Fm-3m Au(100) on P63mc CdSe(11-20) / ML-r2SCAN+rVV10 with HSE06 band edges (remark: this method failed a lab check) / ΦBn 0.22 eV
ZrB2(10-11) (P6/mmm)/HgCdTe2(100) (P-4m2) [zincblende (110)] contact / ML-r2SCAN+rVV10 with HSE06 band edges (remark: this method failed a lab check) / ΦBn -0.43 eV
Ti3AlN(110) (Pm-3m)/BaMgF4(010) (Cmc2_1) contact / ML-r2SCAN+rVV10 with HSE06 band edges (remark: this method failed a lab check) / ΦBn 1.43 eV
Pnma ZrGe(001) on P-3m1 MgO2H2(0001) / ML-r2SCAN+rVV10 with HSE06 band edges (remark: this method failed a lab check) / ΦBn 1.94 eV